ML-DFT (r2SCAN) gives Sc2Pd6Ga [C2/m] an average interband contribution to Im(ε) in the 800–2500 nm range of 34.0.